| formula | space group | system | functional | remark | result |
|---|---|---|---|---|---|
| Mn$_2$TeAs$_3$S$_3$ | P321 | - | ML-r²SCAN+rVV10 | - | electron effective mass 0.62 mₑ |
| Pd$_3$P$_2$O$_7$ | Imma | - | ML-PBEsol+U | - | static k value 7.1 |
| Mn$_3$Co$_2$Cu$_{11}$O$_{25}$(1 0 1) | C2 | - | an ML model of the study of adsorption in HSE06+D4 (starting from r²SCAN's structures) | - | energy of adsorption of OH from the D4-corrected HSE06 hybrid functional 0.87 eV |
| Ni(001) on Si-ended Mo5Si3(110) (W5Si3 structure) | - | - | ML-r²SCAN+rVV10 | this method failed a lab check | work of separation W$_{sep}$ 4.25 J/m2 |
| Ni$_2$CuZn$_4$ | I4/mmm | copper diffusion via vacancies, path: the easiest | ML-r²SCAN on a learned potential's paths | - | migration energy barrier 1.18 eV |
| Lu₄CuB₇ | #24 | interstitial boron (Bᵢ) diffusion, path: the easiest | ML-r²SCAN on a learned potential's paths | - | migration energy barrier 0.50 eV |
| Sr2TaMoO6 | I4/m | Ta vacancy, in the growth that favours it most | ML-r²SCAN with HSE06 band edges | further charges may be stable | defect formation energy with E$_F$ halfway between the VBM and CBM 1.62 eV |
| Cr$_2$Pt$_9$Ge | P4/mmm | - | ML-DFT (r2SCAN) | - | estimated energy band gap 0.00 eV |
| BaSb$_2$F$_{12}$ | P$\bar{1}$ | - | ML-r²SCAN+rVV10 | - | electron effective mass 0.82 mₑ |
| Rb$_2$MgO$_2$(1 1 0) | Ibam | - | ML-r²SCAN+rVV10 | - | ionization potential (IP) 2.00 eV |
| Bi3Ir on amorphous ZrO2 | - | - | ML-DFT (r2SCAN) | a learned potential made the glass; this method failed a lab check | effective work function of the metal on the dielectric 4.30 eV |
| rhombohedral RbLuO$_2$(0001)/trigonal La$_2$O$_3$(0001) junction | - | - | ML-r²SCAN+rVV10 with HSE06 band edges | - | VBO (RbLuO$_2$ − La$_2$O$_3$) 3.89 eV |